Surrogate-model predictions

estimated r2SCAN+rVV10 run on P6/mmm ZrB2(11-20) on a R-3m Bi(0001) substrate finished: work per unit area to separate the interface into two free surfaces = 1.31 J m⁻²
estimated r2SCAN+rVV10 run on P4/mmm MnPd(001) on Pm-3m LaSn3(110) finished: work per unit area to separate the interface into two free surfaces = 2.49 J m⁻²
estimated r2SCAN+rVV10 run on P6/mmm HfB2(10-11) on a Pnma Li3PO4(101) substrate (remark: this method failed a lab check: work of separation) finished: work per unit area to separate the interface into two free surfaces = 0.81 J m⁻²
estimated r2SCAN+rVV10 run on P6_3/mmc MoTe2(0001) on a P-31m PbSb2O6(11-20) substrate finished: work per unit area to separate the interface into two free surfaces = 0.32 J m⁻²
estimated r2SCAN+rVV10 run on P4/mmm SrNb4O6(001) on P-3m1 Ba3MgNb2O9(10-12) (remark: this method failed a lab check: work of separation) finished: work per unit area to separate the interface into two free surfaces = 1.04 J m⁻²
estimated r2SCAN+rVV10 run on La(001) on top of VN(110) (rock salt type) (remark: this method has passed no lab check, and failed one on pairs that react) finished: reversible work per unit area to separate the interface into two free surfaces = 3.04 J m⁻²
estimated r2SCAN+rVV10 run on Cmcm YGe3(001) on Fm-3m Li2Te(111) (remark: this method failed a lab check: work of separation) finished: work per unit area to separate the interface into two free surfaces = 0.6 J m⁻²
estimated r2SCAN+rVV10 run on Fm-3m ScSb(100) on P4/nmm BiOF(001) (remark: this method failed a lab check: work of separation) finished: work per unit area to separate the interface into two free surfaces = 0.71 J m⁻²
estimated r2SCAN+rVV10 run on P6_3/mmc Tm(10-10) on a P6_3/mmc Ti(0001) substrate finished: work per unit area to separate the interface into two free surfaces = 3.01 J m⁻²
estimated r2SCAN+rVV10 run on Pm-3m VTc(110) on R3m ZrCl2(0001) (remark: this method failed a lab check: work of separation) finished: work per unit area to separate the interface into two free surfaces = 0.32 J m⁻²
estimated r2SCAN+rVV10 run on Fm-3m Au(111) on a Pnma IrSi(011) substrate finished: work per unit area to separate the interface into two free surfaces = 2.49 J m⁻²
estimated r2SCAN+rVV10 run on P4/mbm Hf3Ge2(110) on R-3c InF3(10-14) (remark: this method failed a lab check: work of separation) finished: work per unit area to separate the interface into two free surfaces = 3.26 J m⁻²
estimated r2SCAN+rVV10 run on Pm-3m PdCu3(110) on a Fm-3m NbN(100) substrate finished: work per unit area to separate the interface into two free surfaces = 2.16 J m⁻²
estimated r2SCAN+rVV10 run on P2_1/m TaSe3(001) on a Pna2_1 MgSiN2(010) substrate (remark: this method failed a lab check: work of separation) finished: work per unit area to separate the interface into two free surfaces = 0.55 J m⁻²
estimated r2SCAN+rVV10 run on I4/mmm SrGa4(101) on an I4_1/amd YSi2(001) substrate finished: work per unit area to separate the interface into two free surfaces = 1.68 J m⁻²
estimated r2SCAN+rVV10 run on Pm-3n Mo3Ge(110) on a P6_3/mmc Zn(0001) substrate finished: work per unit area to separate the interface into two free surfaces = 3.93 J m⁻²
estimated r2SCAN+rVV10 run on Im-3m Cr(110) on a P-42_1m BaSe3(100) substrate (remark: this method failed a lab check: work of separation) finished: work per unit area to separate the interface into two free surfaces = 2.95 J m⁻²
estimated r2SCAN+rVV10 run on Pmmn Cu3Al(021) on an I-42d MgGeP2(110) substrate (remark: this method failed a lab check: work of separation) finished: work per unit area to separate the interface into two free surfaces = 1.81 J m⁻²
estimated r2SCAN+rVV10 run on I4/mmm Th2N2Te(101) on a P-3m1 La2O3(0001) substrate finished: work per unit area to separate the interface into two free surfaces = 0.94 J m⁻²
estimated r2SCAN+rVV10 run on P4_32_12 SiO2(001) on a Fd-3m Ca2Ta2O7(100) substrate finished: work per unit area to separate the interface into two free surfaces = 2.72 J m⁻²
estimated r2SCAN+rVV10 run on In(101) on top of NaTaO3(120) (orthorhombic perovskite type) (remark: this method failed a lab check: a work of adhesion's change between two substrates) finished: reversible work per unit area to separate the interface into two free surfaces = 0.45 J m⁻²
estimated r2SCAN+rVV10 run on C2/c Cu6Sn5(100) on a Pm-3m LaPb3(110) substrate finished: work per unit area to separate the interface into two free surfaces = 1.54 J m⁻²
estimated r2SCAN+rVV10 run on RuAl(110) on top of ThO2(111) (fluorite type) (remark: this method failed a lab check: a work of adhesion's change between two substrates) finished: reversible work per unit area to separate the interface into two free surfaces = 1.27 J m⁻²
estimated r2SCAN+rVV10 run on Ca(001) on top of OsO2(101) (rutile type) (remark: this method has passed no lab check, and failed one on pairs that react) finished: reversible work per unit area to separate the interface into two free surfaces = 2.95 J m⁻²
estimated r2SCAN+rVV10 run on Pnma IrGe(011) on Fm-3m Ni(110) finished: work per unit area to separate the interface into two free surfaces = 3.61 J m⁻²
estimated r2SCAN+rVV10 run on Os(0001) on top of TiO2-terminated SrTiO3(001) (cubic perovskite type) (remark: this method failed a lab check: a work of adhesion's change between two substrates) finished: reversible work per unit area to separate the interface into two free surfaces = 1.71 J m⁻²
estimated r2SCAN+rVV10 run on P6_3/mmc Zr2InN(10-10) on a P6_3/mmc Co(10-10) substrate finished: work per unit area to separate the interface into two free surfaces = 2.27 J m⁻²
estimated r2SCAN+rVV10 run on CuPd(110) on top of LaAlO3(10−10) (rhombohedral perovskite type) (remark: this method failed a lab check: a work of adhesion's change between two substrates) finished: reversible work per unit area to separate the interface into two free surfaces = 1.15 J m⁻²
estimated r2SCAN+rVV10 run on P4/mmm TiAl(101) on a P-3m1 Ba5Ta4O15(0001) substrate (remark: this method failed a lab check: work of separation) finished: work per unit area to separate the interface into two free surfaces = 1.09 J m⁻²
estimated r2SCAN+rVV10 run on R-3m Bi(0001) on Cmcm SrSn(010) finished: work per unit area to separate the interface into two free surfaces = 0.62 J m⁻²
estimated r2SCAN+rVV10 run on I4/m Nb5Se4(100) on a Fm-3m Pt(100) substrate finished: work per unit area to separate the interface into two free surfaces = 2.38 J m⁻²
estimated r2SCAN+rVV10 run on P-3m1 Ti2O(0001) on an I-42d CuInSe2(103) substrate (remark: this method failed a lab check: work of separation) finished: work per unit area to separate the interface into two free surfaces = 2.98 J m⁻²